Properties predicted by machine learning for real and hypothetical materials (not calculations).

| Compound | Space group | System | Functional | Remark | (0/−) charge transition level above the VBM [eV] |
|---|---|---|---|---|---|
| orthorhombic KCuHfSe₃ | Pnma, no. 62 | potassium vacancy (VK) | ML-r²SCAN with HSE06 band edges | further charges may be stable | 0.04 |
| orthorhombic Ca₂RuO₅ | Pna2₁, no. 33 | nitrogen replacing oxygen (NO) | ML-DD-RSH-CAM | further charges may be stable | 2.25 |
| NaP | P212121 | Si on P's site | ML-DD-RSH-CAM | further charges may be stable | 0.78 |
| tetragonal Cu₂ZnSiTe₄ | I4̄2m, no. 121 | chromium replacing zinc (CrZn) | ML-r²SCAN+rVV10 with HSE06 band edges | further charges may be stable | 0.74 |
| orthorhombic Na₂TiO₃ | Cmcm, no. 63 | sodium vacancy (VNa) | ML-r²SCAN with HSE06 band edges | further charges may be stable | 1.15 |
| Y3ScO6 | Cmc21 | Y vacancy | ML-hybrid DFT (HSE06) | further charges may be stable | 1.31 |
| HfGeO4 | I41/amd | Y on Hf's site | ML-PBE0 | further charges may be stable | 0.98 |
| K4BaV6O18 | R3c | Ga on V's site | ML-hybrid DFT (HSE06) | further charges may be stable | 2.19 |
| NiGa2S4 | C2 | Gd on Ni's site | ML-r²SCAN with HSE06 band edges | further charges may be stable; 4f levels left out | 2.12 |
| LiMg2InTe4 | Pmn21 | Cr on Mg's site | ML-hybrid DFT (HSE06) | further charges may be stable | 1.75 |
| monoclinic MgGe₂Se₅ | P2₁, no. 4 | bromine replacing selenium (BrSe) | ML-hybrid DFT (HSE06) | further charges may be stable | 1.43 |
| trigonal Li₂ZnS₂ | P3m1, no. 156 | neodymium replacing zinc (NdZn) | ML-DD-RSH-CAM | further charges may be stable; 4f levels left out | 4.01 |